ML-r²SCAN gives ScGe$_{6}$Sn (R3, no. 146) a formation energy of -0.08 eV per atom.
ML-r2SCAN+rVV10 predicts that 1L Sb$_{2}$Te$_{3}$ in contact with WSi$_{2}$(110) has a unrelaxed work of separation of 1.38 J/m².
ML-r²SCAN predicts that VMg deposited on amorphous ZrO$_{2}$ (remark: a learned potential made the glass) has a unrelaxed work of separation of 2.12 J/m².
ML-r2SCAN+rVV10 predicts that double-layer CdGe$_{2}$Se$_{6}$ (remark: this method failed a lab check) has a work of separation of 0.277 J/m².
ML-HSE gives Ca$_{6}$GeN$_{2}$Se (Pmn2$_{1}$, no. 31) a predicted band gap of 1.05 eV.
ML-r²SCAN predicts that CoRh deposited on amorphous HfO$_{2}$, with 2 interfacial O atoms per nm² (remark: a learned potential made the glass; this method failed a lab check) has an effective work function of 4.93 eV.
ML-r²SCAN predicts that Sc4NS (I41md) has a predicted band gap of 0.00 eV.
ML-HSE06 + spin-orbit coupling predicts that the ZnSe/ZnSe$_{1-x}$Te$_{x}$ (x = 0.1875) heterojunction, strained to Zn$_{0.625}$Cd$_{0.375}$Se (001) (remark: this method failed a lab check) has an electron barrier from the first layer into the second of 0.06 eV.
ML-r2SCAN with HSE06 band edges gives HfGe on CdTe(110) (remark: this method failed a lab check) an electron barrier of 0.09 eV.
an ML model of the study of adsorption in HSE06 (starting from r2SCAN's structures) predicts that the (10-14) surface of AgAlS2 (R-3m) has an adsorption energy of H by HSE06 of 1.17 eV.
ML-r²SCAN gives the MgB$_{3}$N$_{3}$Se (001) surface (P$\bar{1}$, no. 2) an ionization potential of 5.93 eV.
ML-r2SCAN+rVV10 gives C18H15Cl3PSe (P-1) a mean electron effective mass of 4.7 electron masses.